ML-DFT (r2SCAN) gives CoLa4Ge [C2/c, No. 15] a shear modulus μ of 14.5 GPa.